Surrogate-model predictions

crystal  theory  remark  work of separation per unit area [J/m^2]
bcc Li(100)/tetragonal SrCu2O2(101) junction  ML-estimated r²SCAN+rVV10  this method failed a lab check: work of separation  1.52
Pmmn TaNi3(100) on I4/mcm AgAuF4(101)  ML-estimated r²SCAN+rVV10  this method failed a lab check: work of separation  2.72
hexagonal TiB2(0001)/hexagonal VB2(10-11) junction  ML-estimated r²SCAN+rVV10  -  5.22
rutile RuO2(101)/tetragonal W2B(001) junction  ML-estimated r²SCAN+rVV10  -  5
Pmmn RuB2(110) on C2/m Ni3Sn4(100)  ML-estimated r²SCAN+rVV10  -  3.57
rhombohedral Ni3S2(01-12)/cubic YZn(110) junction  ML-estimated r²SCAN+rVV10  -  2.82
MAX-phase Zr2InN(10-10)/zircon-type CaCrO4(110) junction  ML-estimated r²SCAN+rVV10  this method failed a lab check: work of separation  1.66
trigonal CaCd2As2(0001)/cubic NaF(100) junction  ML-estimated r²SCAN+rVV10  -  0.34
cubic BAs(111)B/hexagonal MoTe2(0001) junction  ML-estimated r²SCAN+rVV10  -  0.44
hexagonal Nb2AlC(0001)/orthorhombic PtSi(101) junction  ML-estimated r²SCAN+rVV10  -  4.45
tetragonal CuInS2(101)/rhombohedral CsICl2(01-12) junction  ML-estimated r²SCAN+rVV10  -  0.48
hexagonal Ti(10-10)/D022 NbGa3(101) junction  ML-estimated r²SCAN+rVV10  -  4.3